Surrogate-model predictions

compound & functional & remark & work of separation [J/m²] \\
\hline
LaPb3(100)/RuAl(111) stack & ML-r²SCAN+rVV10 & - & 3.2 \\
I4/mmm La2BiO2(103) on F-43m CuI(110) & ML-r²SCAN+rVV10 & this method failed a lab check: work of separation & 0.6 \\
film of Ir(111) on Sn-terminated CaSnO3(010) & ML-r²SCAN+rVV10 & this method failed a lab check: a work of adhesion's change between two substrates & 2 \\
SrIn2P2(0001)/Ag2BaSnS4(100) stack & ML-r²SCAN+rVV10 & - & 1.2 \\
Cr2AlC(0001)/ZrNi3(10-10) stack & ML-r²SCAN+rVV10 & - & 5.1 \\
Cu(110)/cubic LaAlO3(110) stack & ML-r²SCAN+rVV10 & this method failed a lab check: work of separation & 1.2 \\
NbGa3(001)/Cu2ZnGeTe4(001) stack & ML-r²SCAN+rVV10 & this method failed a lab check: work of separation & 1.7 \\
MgSb2O6(100)/LaOBr(001) stack & ML-r²SCAN+rVV10 & - & 0.3 \\